Machine-learning estimates, not calculations

At the ML-predicted HSE06 level, a C atom occupying a N site next to an O atom at an interstitial site in wurtzite AlN shows a binding energy (Fermi level at the valence band's top) of 3.22 eV.

According to surrogate HSE06, the 1NN complex of a single Sn atom replacing C with Bi substituting for C in 4H-SiC has a complex binding energy for total charge +2 of -0.17 eV.

According to ML-predicted r2SCAN, Ga hopping via vacancies in ZrO2 (space group P42/nmc) (tetragonal, on O's site, paired with a vacancy of O, charge -1) has a migration barrier of 2.83 eV.

According to estimated HSE06, the Fe_Al-Y_Al pair in α-Al2O3 has a binding energy of the pair in charge state -1 of 0.23 eV.

According to ML-estimated HSE06, a vacant oxygen site beside a K_Hf substitution in monoclinic HfO2 (space group P21/c) has a fixed-charge binding energy for K_Hf(-1) + v_O(+2) → K_Hf–v_O(+1) of 2.14 eV.

At the ML-estimated HSE06 level, interstitial Na adjacent to Mg substituting for Si in α-quartz SiO2 (remark: shallow levels aren't counted) shows a distance of the +2/+1 level below the conduction band of 7.5 eV.

According to ML-HSE06, a nearest-neighbor pair of a Nb_B substitution and Mg at a B site in bulk hexagonal BN (remark: shallow levels aren't counted) has a transition level above valence band (0/-1) of 3.67 eV.